Estimates, from a fitted model

# ML-estimated highest optical phonon frequency [cm⁻¹]; ML-estimated average volume per atom [Å³]; ML-estimated Debye temperature θ_D [K]; ML-estimated formation enthalpy [eV per atom]
YbRh2Ge2 = 289 17.16 270 -0.87
AsVO4 = 954 12.05 440 -1.93
TePbO4 (I4_1/a, no. 88) = 750 14.78 250 -1.23
Sr2Fe0.2425Mn0.7275Te0.89O6 = 745 12.80 410 -2.42
Fm-3m Cs2NaLuF6 = 468 18.24 250 -3.62
TeCl = 258 31.0 150 -0.36
KDyO2 = 469 16.14 400 -3.08
TlSi = 309 24.5 160 0.19